Surrogate-model predictions for possibly hypothetical materials (not first-principles results):

Calculations on LiMg2US5 (Cmc21) with ML-r²SCAN+rVV10 shifted to the HSE06 gap yield a refractive index at 589 nm of 2.7. Calculations on Ga2 Hg1 Se4 (I-4) with ML-r²SCAN+SOC yield a valence spin splitting coefficient α of 0.105 eV Å. Calculations on 4H SiC(11-20) on Pn-3m Ag2O(110) with ML-r²SCAN+rVV10 yield an interface dipole of 1.2 eV. Calculations on C7 Ca2 Ta6 (P-3m1) with ML-r2SCAN meta-GGA yield a sunlight absorbed by an opaque piece of 47 %.